Calculated results with some random noise added

| Compound | System | Method | Remark | Binding energy (positive if they attract) (C_O(-2) + Ti_Hf(-1) → C_O–Ti_Hf(-3)) [eV] |
|---|---|---|---|---|
| monoclinic HfO2 | C-for-O substitution adjacent to a Ti-for-Hf substitution | approximate DFT-HSE06 | some electrons of C_O–Ti_Hf(-3) may be the host's own | -0.4 |